Surrogate-model predictions

A C atom at an interstitial site paired with an extra, interstitial Cl atom in 4H-SiC was studied in ML-HSE06, where its binding energy (positive if they attract) (C_i(+2) + Cl_i(+1) → C_i–Cl_i(+3)) equals 0.18 eV. Within ML-predicted HSE06, a nearest-neighbor pair of an extra, interstitial chlorine atom and silicon in place of one carbon atom in cubic diamond (C) is found to have a binding energy at E_F = mid-gap of 0.32 eV. Within ML-predicted HSE06, a complex of N replacing an O atom and a Cr_i interstitial in β-Ga2O3 is found to have a binding energy for all-neutral constituents of 2.09 eV. Within ML-HSE06, a zinc vacancy next to an extra, interstitial oxygen atom in crystalline InGaZnO4, with Ga and Zn ordered in rows is found to have an association energy for v_Zn(-2) + O_i(0) → v_Zn–O_i(-2) of 0.72 eV. F on O's site next to interstitial Cu in monoclinic HfO2 was studied in ML-HSE06, where its complex binding energy for total charge +3 equals -0.42 eV. Interstitial H next to interstitial Mn in hexagonal GaN was studied in ML-predicted HSE06, where its binding energy (positive if they attract) (Fermi level at the conduction band's bottom) equals 0.71 eV. The first-neighbour pair formed by Sn substituting for Al and substitutional Zr on the Al site in alpha-Al2O3 in R-3c was studied in surrogate HSE06, where its binding energy for Sn_Al(-1) + Zr_Al(-1) → Sn_Al–Zr_Al(-2) equals 1.04 eV. Within ML-estimated HSE06, the nearest-neighbour configuration of an interstitial Cu atom and the V_Si defect in diamond cubic Si is found to have a fixed-charge binding energy for v_Si(0) + Cu_i(+1) → v_Si–Cu_i(+1) of 1.22 eV.